Learned estimates of DFT results for known or invented materials (not simulated directly).

ML-DFT-HSE06 run on Al2Re3P3WO24 (space group P21) finished: predicted direct band gap with SOC = 4.30 eV
ML-DFT-HSE06 run on Cs2 F12 Li1 Rh3 (space group R-3m) finished: predicted direct band gap with SOC = 3.23 eV
ML-r2SCAN+rVV10 run on Ca1 Cl6 La1 Rb1 (space group P-31c) finished: predicted direct band gap with SOC = 5.28 eV
ML-DFT-HSE06 run on SbI3 (space group P212121) finished: predicted direct band gap with SOC = 2.43 eV
ML-r2SCAN+rVV10 run on Br9 Cd3 Cl10 I3 Nb3 S1 (space group P3m1) finished: predicted direct band gap with SOC = 0.61 eV
ML-DFT-HSE06 run on Ge1 Li1 Lu1 O4 (space group Pnma) finished: predicted direct band gap with SOC = 5.68 eV
ML-r2SCAN+rVV10 run on La1 Se2 Tl1 (space group R-3m) finished: predicted direct band gap with SOC = 2.21 eV
ML-DFT-HSE06 run on As2 Cl1 Cu1 (space group R3m) finished: predicted direct band gap with SOC = 1.32 eV
ML-r2SCAN+rVV10 run on C8H10S2 (space group C2/c) finished: predicted direct band gap with SOC = 3.58 eV
ML-DFT-r2SCAN run on F1 O4 Rb3 Se1 (space group P-43m) finished: predicted direct band gap with SOC = 4.75 eV
ML-DFT-r2SCAN run on Tm3Mg2Sb3O14 (space group R-3m) (remark: 4f levels left out) finished: predicted direct band gap with SOC = 3.64 eV
ML-GW (G0W0 from r2SCAN) run on Ca2SrTeO6 (space group R-3) finished: predicted direct band gap with SOC = 6.45 eV
ML-r2SCAN+rVV10 run on Al1 Na2 Te2 (space group C2/m) finished: predicted direct band gap with SOC = 1.75 eV
ML-GW (G0W0 from r2SCAN) run on B1 Ge1 S3 (space group F-43m) finished: predicted direct band gap with SOC = 3.17 eV
ML-GW (G0W0 from r2SCAN) run on RbBeSb (space group P63/mmc) finished: predicted direct band gap with SOC = 2.26 eV
ML-DFT-HSE06 run on BaCdS2 (space group P3m1) finished: predicted direct band gap with SOC = 2.59 eV
ML-r2SCAN+rVV10 run on Ca6 Cl1 I2 N3 (space group P-3m1) finished: predicted direct band gap with SOC = 2.64 eV
ML-DFT-HSE06 run on Ca1 Cd1 Te2 (space group P-1) finished: predicted direct band gap with SOC = 1.96 eV
ML-DFT-HSE06 run on Br5 Cs1 Hg2 (space group C2) finished: predicted direct band gap with SOC = 3.09 eV
ML-r2SCAN+rVV10 run on Cs1 F6 Rb2 Tl3 (space group C2/m) finished: predicted direct band gap with SOC = 3.81 eV
ML-r2SCAN+rVV10 run on Cl6 Pb2 Te1 (space group P-31m) finished: predicted direct band gap with SOC = 2.22 eV
ML-r2SCAN+rVV10 run on Rb2Ag2PaSe4 (space group C2/m) finished: predicted direct band gap with SOC = 0.64 eV
ML-DFT-HSE06 run on Ca3 Ce2 O40 Si16 Sr1 (space group C2/m) finished: predicted direct band gap with SOC = 4.23 eV
ML-GW (G0W0 from r2SCAN) run on Ra2Lu2Ti7TeO18 (space group P312) finished: predicted direct band gap with SOC = 3.15 eV
ML-DFT-HSE06 run on Ca2 O6 Sb1 Sc1 (space group P21/m) finished: predicted direct band gap with SOC = 4.88 eV
ML-DFT-HSE06 run on Ca1 La2 O6 Pt1 (space group P21/c) finished: predicted direct band gap with SOC = 4.00 eV
ML-r2SCAN+rVV10 run on C8H20Cl4N2Pb (space group P21/c) finished: predicted direct band gap with SOC = 2.55 eV
ML-DFT-r2SCAN run on Hf2Bi12AsP3O32 (space group P-1) finished: predicted direct band gap with SOC = 2.94 eV
ML-DFT-HSE06 run on NaLi2PaTeS3 (space group P2/m) finished: predicted direct band gap with SOC = 1.44 eV
ML-DFT-HSE06 run on Br3 Nb1 Te1 (space group P2/c) finished: predicted direct band gap with SOC = 1.36 eV
ML-DFT-HSE06 run on Ba1 Ge3 Mg5 (space group Cmcm) finished: predicted direct band gap with SOC = 0.39 eV
ML-DFT-HSE06 run on Ca2 Cl12 Cs1 Fr1 Tl2 (space group P312) finished: predicted direct band gap with SOC = 3.68 eV